Q: What does ML-DFT (r2SCAN) give for NiRh4Ge5 (space group P4/mmm)?
A: The σ_abs/V for a small spherical nanoparticle in water at λ = 700–1350 nm is 5.6 μm²/μm³.

Task: estimate the ML-DFT (r2SCAN) result for tetragonal La2NbAu3Ge4 (space group P-4m2, tetragonal).
Answer: σ_abs/V for a small spherical nanoparticle in water at λ = 700–1350 nm 4.8 μm²/μm³

Q: What does ML-DFT (r2SCAN) give for orthorhombic InRhAs (space group Pnma, orthorhombic)?
A: The σ_abs/V for a small spherical nanoparticle in water at λ = 700–1350 nm is 5.5 μm²/μm³.

Q: What does ML-r2SCAN+rVV10 give for tetragonal ZrSn4 (space group I-42m, tetragonal)?
A: The σ_abs/V for a small spherical nanoparticle in water at λ = 700–1350 nm is 3.2 μm²/μm³.

Task: estimate the ML-DFT (r2SCAN) result for tetragonal Rh4Cu3Ge (space group I4/mmm, tetragonal).
Answer: σ_abs/V for a small spherical nanoparticle in water at λ = 700–1350 nm 5.2 μm²/μm³

Q: What does ML-DFT (r2SCAN) give for tetragonal LaAg2GaAs (space group P4/nmm, tetragonal)?
A: The σ_abs/V for a small spherical nanoparticle in water at λ = 700–1350 nm is 7.1 μm²/μm³.

Q: What does ML-DFT (r2SCAN) give for monoclinic YPd3As2 (space group C2/m, monoclinic)?
A: The σ_abs/V for a small spherical nanoparticle in water at λ = 700–1350 nm is 6.4 μm²/μm³.

Q: What does ML-DFT (r2SCAN) give for monoclinic Cu2Zn3Ge (space group C2/m, monoclinic)?
A: The σ_abs/V for a small spherical nanoparticle in water at λ = 700–1350 nm is 3.0 μm²/μm³.

Task: estimate the ML-DFT (r2SCAN) result for orthorhombic Mg2Ag3Al2 (space group Pbcm, orthorhombic).
Answer: σ_abs/V for a small spherical nanoparticle in water at λ = 700–1350 nm 3.4 μm²/μm³

Q: What does ML-DFT (r2SCAN) give for orthorhombic Rb2AsRu2O7 (space group Cmcm, orthorhombic)?
A: The σ_abs/V for a small spherical nanoparticle in water at λ = 700–1350 nm is 5.5 μm²/μm³.

Q: What does ML-DFT (r2SCAN) give for Ba4AgAl (space group P-31m)?
A: The σ_abs/V for a small spherical nanoparticle in water at λ = 700–1350 nm is 9 μm²/μm³.

Q: What does ML-DFT (r2SCAN) give for Y2Cu2Al (space group Pm-3m)?
A: The σ_abs/V for a small spherical nanoparticle in water at λ = 700–1350 nm is 5.8 μm²/μm³.

Q: What does ML-DFT (r2SCAN) give for monoclinic Sn8Zn2In (space group C2/m, monoclinic)?
A: The σ_abs/V for a small spherical nanoparticle in water at λ = 700–1350 nm is 1.9 μm²/μm³.

Task: estimate the ML-DFT (r2SCAN) result for orthorhombic Ta3Mn2Ir (space group Cmmm, orthorhombic).
Answer: σ_abs/V for a small spherical nanoparticle in water at λ = 700–1350 nm 3.6 μm²/μm³

Q: What does ML-DFT (r2SCAN) give for trigonal Ta4TeSe7S (space group P3m1, trigonal)?
A: The σ_abs/V for a small spherical nanoparticle in water at λ = 700–1350 nm is 4.3 μm²/μm³.

Task: estimate the ML-DFT (r2SCAN) result for Er8Os5Cu3 (space group Pmm2).
Answer: σ_abs/V for a small spherical nanoparticle in water at λ = 700–1350 nm 4.6 μm²/μm³

Q: What does ML-DFT (r2SCAN) give for BaSc2Ti2 (space group Fm-3m)?
A: The σ_abs/V for a small spherical nanoparticle in water at λ = 700–1350 nm is 5.3 μm²/μm³.

Q: What does ML-DFT (r2SCAN) give for cubic Gd4CAs2Se (space group Pm-3m, cubic)?
A: The σ_abs/V for a small spherical nanoparticle in water at λ = 700–1350 nm is 5.4 μm²/μm³.

Task: estimate the ML-DFT (r2SCAN) result for orthorhombic YGeGa4 (space group Pmma, orthorhombic).
Answer: σ_abs/V for a small spherical nanoparticle in water at λ = 700–1350 nm 2.5 μm²/μm³

Q: What does ML-DFT (r2SCAN) give for monoclinic Sc7Se8 (space group C2/m, monoclinic)?
A: The σ_abs/V for a small spherical nanoparticle in water at λ = 700–1350 nm is 26 μm²/μm³.

Q: What does ML-DFT (r2SCAN) give for Re8Ga4CP3 (space group P-42m)?
A: The σ_abs/V for a small spherical nanoparticle in water at λ = 700–1350 nm is 3.7 μm²/μm³.

Q: What does ML-DFT (r2SCAN) give for Tb4In9Sn3Ir8 (space group P-6)?
A: The σ_abs/V for a small spherical nanoparticle in water at λ = 700–1350 nm is 5.4 μm²/μm³.

Q: What does ML-DFT (r2SCAN) give for orthorhombic Ni3Cu2Au (space group Cmmm, orthorhombic)?
A: The σ_abs/V for a small spherical nanoparticle in water at λ = 700–1350 nm is 4.4 μm²/μm³.

Q: What does ML-DFT (r2SCAN) give for tetragonal Zn2Ga4Cu3Ag3 (space group P4/mmm, tetragonal)?
A: The σ_abs/V for a small spherical nanoparticle in water at λ = 700–1350 nm is 1.9 μm²/μm³.